Machine-learning estimates, not calculations

formula; theory; remark; W_sep [J m⁻²]
Bi2Ir2O7(111) (Fd-3m) deposited on Ir(111) (Fm-3m); ML-estimated r2SCAN+rVV10; -; 2.8
ZnGa2O4(100) (Fd-3m) deposited on Cu2CdGeTe4(001) (I-42m); ML-estimated r2SCAN+rVV10; -; 1
Sb(0001) on MoB2(01−12) (rhombohedral MoB2 structure); ML-estimated r2SCAN+rVV10; this method has passed no lab check, and failed one on pairs that react; 1.4
Ag2F(10-10) (P-3m1) deposited on LaOBr(001) (P4/nmm); ML-estimated r2SCAN+rVV10; this method failed a lab check: work of separation; 0.6
Cmcm ZrGe2(010) on Pmmm KAuO2(010); ML-estimated r2SCAN+rVV10; this method failed a lab check: work of separation; 0.3
BaZnOS(011) (Cmcm) deposited on CaMg2Bi2(0001) (P-3m1); ML-estimated r2SCAN+rVV10; -; 1
HfGe2(010) (Cmcm) deposited on ZrTe3(001) (P2_1/m); ML-estimated r2SCAN+rVV10; -; 1.2
Au(110) (Fm-3m) deposited on PtGe2(010) (Pnnm); ML-estimated r2SCAN+rVV10; -; 2.1
NbN(10-10) (P-6m2) deposited on BiTaO4(010) (Pnna); ML-estimated r2SCAN+rVV10; this method failed a lab check: work of separation; 0.4
NiAl(110) (Pm-3m) deposited on Pt(111) (Fm-3m); ML-estimated r2SCAN+rVV10; -; 4.2
La2BiO2(101) (I4/mmm) deposited on Al(110) (Fm-3m); ML-estimated r2SCAN+rVV10; -; 1.4
Nb3Au(100) (Pm-3n) deposited on CaWO4(001) (I4_1/a); ML-estimated r2SCAN+rVV10; this method failed a lab check: work of separation; 1.8
LaRh2(110) (Fd-3m) deposited on InTaO4(110) (P2/c); ML-estimated r2SCAN+rVV10; this method failed a lab check: work of separation; 2.8
P4/mmm MnIr(110) on Pm-3m BaNbO3(110); ML-estimated r2SCAN+rVV10; -; 1.8
LaGa2(10-12) (P6/mmm) deposited on YB6(110) (Pm-3m); ML-estimated r2SCAN+rVV10; -; 2.7
TbZn(110) (Pm-3m) deposited on CdS(11-20) (P6_3mc); ML-estimated r2SCAN+rVV10; this method failed a lab check: work of separation; 1.7
Ti(0001) (P6_3/mmc) deposited on PaAs(100) (Fm-3m); ML-estimated r2SCAN+rVV10; -; 3.1
PbZrO3(001) (Pbam) deposited on CdSnP2(100) (I-42d); ML-estimated r2SCAN+rVV10; -; 0.7
Sr(10-11) (P6_3/mmc) deposited on Ti(0001) (P6_3/mmc); ML-estimated r2SCAN+rVV10; -; 1.8
VTc(111) (Pm-3m) deposited on BaF2(111) (Fm-3m); ML-estimated r2SCAN+rVV10; this method failed a lab check: work of separation; 1.5
Fm-3m Mg2Si(111) on R-3m TlSbTe2(0001); ML-estimated r2SCAN+rVV10; -; 0.5
rock salt-structured KBr(110) covered by Fe(110); ML-estimated r2SCAN+rVV10; this method failed a lab check: a work of adhesion's change between two substrates; 0.5
MgAl2O4(100) (Fd-3m) deposited on MgS(100) (Fm-3m); ML-estimated r2SCAN+rVV10; -; 1.3
CuAu(101) on LaB6(111) (calcium hexaboride structure); ML-estimated r2SCAN+rVV10; this method has passed no lab check, and failed one on pairs that react; 1.6
P-3m1 Co2AlSi2(11-20) on Fm-3m Ag(100); ML-estimated r2SCAN+rVV10; -; 2.3
Sn(110) (I4_1/amd) deposited on GaSb(110) (F-43m); ML-estimated r2SCAN+rVV10; this method failed a lab check: work of separation; 0.9
ZrSi(111) (Cmcm) deposited on ZrS(001) (P4/nmm); ML-estimated r2SCAN+rVV10; -; 1.1
rock salt-structured ZrC(110) covered by Ca(001); ML-estimated r2SCAN+rVV10; this method has passed no lab check, and failed one on pairs that react; 2.7
R-3m Sb(0001) on Fm-3m K2Te(111); ML-estimated r2SCAN+rVV10; this method failed a lab check: work of separation; 0.2
SrGa2Te4(010) (Cccm) deposited on SnSe2(0001) (P-3m1); ML-estimated r2SCAN+rVV10; -; 0.3
Co(0001) on TaSi2(10−11) (C40 structure); ML-estimated r2SCAN+rVV10; this method has passed no lab check, and failed one on pairs that react; 3.9
ScSi(010) (Cmcm) deposited on InN(11-20) (P6_3mc); ML-estimated r2SCAN+rVV10; this method failed a lab check: work of separation; 2.1